Rough figures, taken from calculations and perturbed at random.

The approximate r2SCAN data give the ideal work of separation with unrelaxed surfaces for largely disordered BePt on amorphous HfO2 with 7 O/nm² between them (remark: a learned potential made the glass) as about 4.78 J/m2.
At the approximate r2SCAN (Ansatz, unrelaxed) level, the energy change on segregation from the bulk for P_Si at the a-Ti₀.₅₀(Si,Ge)0.50/Si₀.₅Ge₀.₅ contact (sample 4, plane 4, site 1, neighbours: 1 Ge, 3 Si) is about -0.3 eV.
The short answer is that the approximate HSE06 metastable (+/2+) charge transition level below the CBM for N on O's site next to Si on In's site in bixbyite In2O3 (Ia-3) (remark: the host may rearrange around N_O–Si_In(+2)) is 0.43 eV.
[approximate r2SCAN] The migration barrier within the (0 0 1) plane for V_Ga-mediated Y_Ga diffusion in wurtzite GaN (triply negative) is about 1.61 eV.
We report the approximate HSE06 metastable (0/+) charge transition level above the VBM for the (Oᵢ + Hf_In) complex in bixbyite In₂O₃ as 2.5 eV.
If approximate r2SCAN is used for tungsten containing dissolved iridium at 600 kelvin, the resulting free energy of solute segregation to grain boundaries is about -1.81 eV.
Estimated metastable (2-/-) charge transition level above the VBM for the (Si_Hf + S_O) complex in m-HfO₂ (remark: some electrons of S_O–Si_Hf(-2) may be the host's own; a level of S_O–Si_Hf may be missing) (approximate HSE06): 5.1 eV.
Going by approximate r2SCAN, the segregation energy per defect for the Mo Σ19(116) GB with C_i at site 1 should be about -2.17 eV.
